Machine-learning estimates, not calculations

F-43m InP(100) deposited on P4/nmm CaHCl(001)
functional: ML-r2SCAN+rVV10
W_sep: 0.21 J/m^2

Pm-3m Cu3Au(111) on I4/mmm WSi2(110)
functional: ML-r2SCAN+rVV10
W_sep: 3.26 J/m^2

PtSi(210) (MnP structure) with a Pd(111) overlayer
functional: ML-r2SCAN+rVV10
remark: this method has passed no lab check, and failed one on pairs that react
W_sep: 3.49 J/m^2

Pm-3m Ti3AlC(100) deposited on Pa-3 CuS2(100)
functional: ML-r2SCAN+rVV10
W_sep: 4.12 J/m^2

Fm-3m CeO2(111) deposited on Fd-3m Y2Ti2O7(110)
functional: ML-r2SCAN+rVV10
W_sep: 0.92 J/m^2

F-43m ZnTe(111)A deposited on F-43m InP(111)A
functional: ML-r2SCAN+rVV10
W_sep: 1.08 J/m^2

P4/mbm Nb3Si2(100) deposited on Cmcm InI(001)
functional: ML-r2SCAN+rVV10
remark: this method failed a lab check: work of separation
W_sep: 1.63 J/m^2

P42/mnm IrO2(100) on Fm-3m HoN(100)
functional: ML-r2SCAN+rVV10
remark: this method failed a lab check: work of separation
W_sep: 2.37 J/m^2